Properties predicted by machine learning for materials that may not exist (not simulated directly):

compound & space group & method & Pugh's ductility index (B/G) \\
\hline
Au4Sn2Sb & P21/m & ML-DFT (r2SCAN) & 5.8 \\
Au$_{2}$CoMg$_{8}$ & P4/mmm, #123 & ML-DFT (r2SCAN) & 1.9 \\
CaTaMnCo2O8 & P63mc & ML-r2SCAN+U & 2.3 \\
MgFeZrP$_{3}$O$_{12}$ & R3c, #161 & ML-r2SCAN+U & 2.4 \\
Sc4NiRh3 & P4/mmm & ML-DFT (r2SCAN) & 2.7 \\
BiRh$_{2}$Sr$_{5}$ & I4/mcm, #140 & ML-DFT (r2SCAN) & 1.9 \\
Al6H6TlNO4 & P21/c & ML-r2SCAN+rVV10 & 1.8 \\
IrNiNb & Pnma, #62 & ML-DFT (r2SCAN) & 2.9 \\